Rough figures, taken from calculations and perturbed at random

| compound | space group | system | method | remark | result |
|---|---|---|---|---|---|
| cubic diamond (C) | - | Si_C-Si_C complex | approximate HSE06 | - | (0/2-) thermodynamic transition level above the valence band edge 5.09 eV |
| α-Al2O3 | R-3c | Ga_Al-N_O complex | approximate HSE06 | - | (2+/1+) thermodynamic transition level above the valence band edge 1.65 eV |
| monoclinic Ga2O3 | - | point defect S_O | approximate HSE06 | - | (2+/0) thermodynamic transition level above the valence band edge 1.75 eV |
| ferroelectric orthorhombic HfO2 | - | F_O-Y_Hf complex | approximate HSE06 | - | (1+/0) thermodynamic transition level above the valence band edge 0.3 eV |
| diamond cubic Si | Fd-3m | Ga_Si-Se_Si complex | approximate HSE06 | at or just beyond a band edge in HSE06 | (0/1-) thermodynamic transition level above the valence band edge 1.1 eV |